Estimated by a model fitted to DFT

Calculations on the interface between Ce (001) and monoclinic tungsten trioxide-structured WO3 (−101) with surrogate r2SCAN+rVV10 (remark: this method failed a lab check: a work of adhesion's change between two substrates) yield a work of interfacial separation per unit area of 2.13 J m⁻².
With surrogate r2SCAN+rVV10, we obtain for FePt (100) (P4/mmm) deposited on NdGaO3 (001) (Pnma) (remark: this method failed a lab check: work of separation) an interface separation energy of 2.01 J m⁻².